Approximate values from a learned model for known or invented materials (not calculations)

Calculations on amorphous Si65Al35 oxynitride with 37% N with ML-DFT (r2SCAN) (remark: a learned potential made the glass) yield a formation energy of -2.2 eV/atom.
Calculations on non-crystalline Si0.66Al0.24Ti0.1O1.88 with ML-DFT (r2SCAN) (remark: a learned potential made the glass) yield a formation energy of -3.0 eV/atom.
Calculations on non-crystalline Sr0.43Si0.41Y0.16OxNy (N/(N+O) = 0.22) with ML-DFT (r2SCAN) (remark: a learned potential made the glass) yield a formation energy of -2.8 eV/atom.
Calculations on amorphous Ta56Si44 oxynitride with 7% N with ML-DFT (r2SCAN) (remark: a learned potential made the glass) yield a formation energy of -2.8 eV/atom.